ML-r2SCAN with hybrid band edges predicts that the 1L WSe2–a-Al0.7Zr0.3O1.65 interface (remark: a learned potential made the glass; this method failed a lab check) has a conduction-band offset (Al0.7Zr0.3O1.65 minus WSe2) of 1.40 eV. ML-r2SCAN+rVV10 gives Sc2VSb3O12 (space group No. 14) a bulk modulus of 200 GPa. ML-r2SCAN+rVV10 gives amorphous phosphorus boron silicon oxide (B/(P+B+Si) = 0.42, Si/(P+B+Si) = 0.09) (remark: a learned potential made the glass) a ΔEf of -2.42 eV per atom. ML-r2SCAN+rVV10 predicts that the (101) surface of CaMg4Te5 (space group I4/mmm) has a surface energy σ of 0.50 J/m2. ML-r2SCAN gives the IrPdP(210) surface (space group No. 62) a workfunction of 5.08 eV. ML-r2SCAN predicts that the CsCuAl2Se4(110) surface (space group No. 46) has an ionization potential (IP) of 4.10 eV. ML-r2SCAN gives the Bi4GaS3(10-13) surface (space group No. 194) a surface energy σ of 0.20 J/m2. ML-HSE06 + spin-orbit coupling predicts that the InGaSb (43.75% In)–AlSb heterointerface on a (110) CdS0.1875Te0.8125 substrate (remark: this method failed a lab check) has a conduction-band offset (AlSb minus In0.4375Ga0.5625Sb) of 0.81 eV. ML-r2SCAN predicts that the Na2HgSiO4(101) surface (space group No. 7) has an ionization potential (IP) of 5.40 eV. ML-r2SCAN predicts that La3NiO (space group Pm-3m) has an electrical resistivity at 300 K of 50 μΩ-cm. ML-r2SCAN+rVV10 predicts that amorphous germanium zinc tellurium silicon oxide (Zn/(Ge+Zn+Te+Si) = 0.18, Te/(Ge+Zn+Te+Si) = 0.15, Si/(Ge+Zn+Te+Si) = 0.04) (remark: a learned potential made the glass) has an E of 53 GPa. ML-r2SCAN+rVV10 gives amorphous ZrLaON (28.2 at.% Zr, 9.9 at.% La, 43.3 at.% O and 18.6 at.% N) (remark: a learned potential made the glass) an E of 120 GPa.